{"compound": "Sr3Pd2Ga2", "space_group": "Pbcm", "method": "ML-PBEsol", "intrinsic resistivity at 300 K [μΩ·cm]": 94}
{"compound": "SrBi2O6", "space_group": "P6_3/mcm", "method": "ML-r2SCAN", "remark": "without LO-TO splitting", "highest Γ-point phonon frequency [cm-1]": 586}
{"compound": "Be3As4Se", "space_group": "P-4m2", "system": "interstitial Be, in the growth that favours it most", "method": "ML-r2SCAN with HSE06 band edges", "remark": "further charges may be stable", "defect formation enthalpy with the Fermi energy at midgap [eV]": 2.87}
{"compound": "ML MoSi2N4/NiSi2(111) interface", "method": "ML-r2SCAN+rVV10 with HSE06 band edges", "remark": "this method failed a lab check", "ΦBn [eV]": 0.83}
{"compound": "KAgZrSe3", "space_group": "Cmcm", "method": "ML-r2SCAN+rVV10", "electron band mass [m0]": 0.73}
{"compound": "Pb2AuRhO6", "space_group": "C2/m", "method": "ML-r2SCAN", "shear modulus of elasticity [GPa]": 29.0}
{"compound": "CeIr4Hf12", "space_group": "Im-3", "method": "ML-r2SCAN", "predicted E_gap [eV]": 0.00}
{"compound": "amorphous SiLaOxNy (Si:La = 91:9, O:N = 91:9)", "method": "ML-r2SCAN", "remark": "a learned potential made the glass", "predicted band gap including tail states [eV]": 3.82}